Estimated by a model fitted to DFT

1. crystalline InGaZnO4, with Ga and Zn ordered in rows, aluminum in place of one gallium atom paired with arsenic on the indium site: ML-estimated HSE06 (remark: shallow levels aren't counted) ε(+2/0) referenced to the valence band edge 2.49 eV
2. rutile TiO2 [P42/mnm], complex of lithium replacing a titanium atom and a Mg_Ti substitution: ML-predicted HSE06 (remark: shallow levels aren't counted) ε(-3/-5) − E_V 1.06 eV